Estimated by a model fitted to DFT

P-3m1 Ta2C(01-11) on Pm-3m Ni3Ge(100) was studied in ML-estimated r2SCAN+rVV10, where its interfacial work of separation equals 5.02 J/m2.
Within ML-estimated r2SCAN+rVV10, C(111) (Fd-3m) on top of BaZrO3(100) (Pm-3m) is found to have an interfacial work of separation of 1.27 J/m2.
Within ML-estimated r2SCAN+rVV10, Fm-3m HfB12(100) on I4/mcm Ba3SiO5(001) (remark: this method failed a lab check: work of separation) is found to have an interfacial work of separation of 1.8 J/m2.
NbPd3(112) (I4/mmm) on top of Mo2GaC(0001) (P6_3/mmc) was studied in ML-estimated r2SCAN+rVV10, where its interfacial work of separation equals 4.7 J/m2.